Estimates for ideal, clean interfaces

Immm V3B4(001) on P63/mmc Hf2S(0001) by ML-predicted r2SCAN+rVV10 → work of separation 4.9 J/m²
Pm-3m YZn(110) on I41/a SrWO4(101) by ML-predicted r2SCAN+rVV10 (remark: this method failed a lab check: work of separation) → work of separation 1.2 J/m²
Fm-3m InTe(111) on Fm-3m TaC(100) by ML-predicted r2SCAN+rVV10 → work of separation 1 J/m²
Pnma Co2Si(100) on Fm-3m Pt(111) by ML-predicted r2SCAN+rVV10 → work of separation 4.2 J/m²